Approximate values from a learned model for possibly hypothetical materials

According to ML-r²SCAN, the (010) surface of Ba<sub>3</sub>Ge<sub>2</sub>Al<sub>6</sub>O<sub>16</sub> in P-1 (from the bulk band edges) has an ionization potential of 6.25 eV.
According to ML-r²SCAN, the (001) surface of LiGdCl<sub>4</sub> in I4<sub>1</sub>/a (from the bulk band edges) has an ionization potential of 8.25 eV.
According to ML-r²SCAN, the (110) surface of Ca<sub>5</sub>O<sub>2</sub>(AsO<sub>4</sub>)<sub>2</sub> in P-1 (from the bulk band edges) has an ionization potential of 5.19 eV.
According to ML-r²SCAN, the (11-26) surface of Sr<sub>6</sub>CaZr(AlO<sub>3</sub>)<sub>6</sub> in R-3 (from the bulk band edges) has an ionization potential of 6.10 eV.